formula, space group, method, electron effective mass [m_e]
Cs2HgZn2Se4, C2/m, ML-r²SCAN+rVV10, 0.31
CsPuBr6, C2/m, ML-r²SCAN+rVV10, 6.3
BaAsSe2F, P4/nmm, ML-r²SCAN+rVV10, 0.148
Ba2YBiCu2O7, Ima2, ML-r2SCAN, 1.03
RbGa2Cl7, Pna21, ML-r²SCAN+rVV10, 0.58
AlSi3N5, R3m, "ML-r²SCAN, without spin-orbit coupling, over all directions", 0.52
RbGaO2, Pbca, ML-r2SCAN, 0.37
Rb2CuAuI6, C2/m, ML-r²SCAN+rVV10, 0.37
Li4P2O7, P21/c, ML-r2SCAN, 0.62
KPt2Se3, R-3m, ML-r²SCAN+rVV10, 0.36
YMg4BiO3F8, P21, ML-r2SCAN, 1.50
Al2Fe5Ge2O12, Cm, ML-r²SCAN+U, 0.51